Estimated by a model fitted to DFT

SrF2(110) [Fm-3m] covered by ThNi2(10-10) [P6/mmm] was studied in surrogate r2SCAN+rVV10 (remark: this method failed a lab check: work of separation), where its work of separation equals 1.08 J/m².
Within surrogate r2SCAN+rVV10, Pt-ended PtCoO2(0001) (delafossite structure) with a Zr(0001) overlayer (remark: this method has passed no lab check, and failed one on pairs that react) is found to have a work of separation of 6.91 J/m².
Ba2ZnN2(001) [I4/mmm] covered by SrHfO3(010) [Pnma] was studied in surrogate r2SCAN+rVV10, where its work of separation equals 2.92 J/m².
MgSiN2(010) [Pna21] covered by Ta2O5(100) [C2/c] was studied in surrogate r2SCAN+rVV10, where its work of separation equals 2.69 J/m².
Ce(111) on YAlO3(010) (orthorhombic perovskite structure) was studied in surrogate r2SCAN+rVV10 (remark: this method failed a lab check: a work of adhesion's change between two substrates), where its work of separation equals 2.99 J/m².
Fm-3m Pd(110) on Fm-3m Tl2PtCl6(110) was studied in surrogate r2SCAN+rVV10 (remark: this method failed a lab check: work of separation), where its work of separation equals 1.02 J/m².
Within surrogate r2SCAN+rVV10, Si3N4(10-10) [P63/m] covered by FePt(101) [P4/mmm] (remark: this method failed a lab check: work of separation) is found to have a work of separation of 2.11 J/m².
NiGe(011) (MnP structure) with a La(001) overlayer was studied in surrogate r2SCAN+rVV10 (remark: this method has passed no lab check, and failed one on pairs that react), where its work of separation equals 2.79 J/m².
Within surrogate r2SCAN+rVV10, AuSn4(110) [Ccce] covered by IrGe(001) [Pnma] is found to have a work of separation of 1.99 J/m².
Ag(110) [Fm-3m] covered by ThNi2(0001) [P6/mmm] was studied in surrogate r2SCAN+rVV10, where its work of separation equals 2.57 J/m².
Within surrogate r2SCAN+rVV10, K2SiF6(111) [Fm-3m] covered by YB6(111) [Pm-3m] (remark: this method failed a lab check: work of separation) is found to have a work of separation of 0.41 J/m².
CaCN2(01-12) [R-3m] covered by SrSn2As2(0001) [R-3m] was studied in surrogate r2SCAN+rVV10 (remark: this method failed a lab check: work of separation), where its work of separation equals 0.33 J/m².
Within surrogate r2SCAN+rVV10, I4/mmm TiAl3(112) on Im-3m K(110) is found to have a work of separation of 0.84 J/m².
Within surrogate r2SCAN+rVV10, Sr2B2O5(001) [P21/c] covered by RbErO2(10-14) [R-3m] is found to have a work of separation of 1.04 J/m².
GeSb2Te4(0001) [R-3m] covered by Li3N(11-20) [P6/mmm] was studied in surrogate r2SCAN+rVV10, where its work of separation equals 0.89 J/m².
P4/mbm Mo3B2(100) on P6/mmm ScB2(10-11) was studied in surrogate r2SCAN+rVV10, where its work of separation equals 3.98 J/m².
Within surrogate r2SCAN+rVV10, Ta4N5(100) [I4/m] covered by Ti2GaN(0001) [P63/mmc] is found to have a work of separation of 4.2 J/m².
Fm-3m Cu(110) on Fm-3m InTe(111) was studied in surrogate r2SCAN+rVV10, where its work of separation equals 1.64 J/m².
Within surrogate r2SCAN+rVV10, P6/mmm VB2(10-12) on P42/mnm FeGa3(001) (remark: this method failed a lab check: work of separation) is found to have a work of separation of 3.51 J/m².
Im-3m Fe(110) on C2/m MnPS3(001) was studied in surrogate r2SCAN+rVV10 (remark: this method failed a lab check: work of separation), where its work of separation equals 1.74 J/m².
Within surrogate r2SCAN+rVV10, NdB6(111) [Pm-3m] covered by YRh2(111) [Fd-3m] is found to have a work of separation of 2.73 J/m².
SmRh(100) [Pm-3m] covered by Ta4AlC3(0001) [P63/mmc] was studied in surrogate r2SCAN+rVV10, where its work of separation equals 4.62 J/m².
Within surrogate r2SCAN+rVV10, AgInO2(01-12) [R-3m] covered by ZrO2(11-1) [P21/c] is found to have a work of separation of 1.46 J/m².
Pnma Ir2Si(001) on P6/mmm Li3N(10-10) was studied in surrogate r2SCAN+rVV10 (remark: this method failed a lab check: work of separation), where its work of separation equals 1.86 J/m².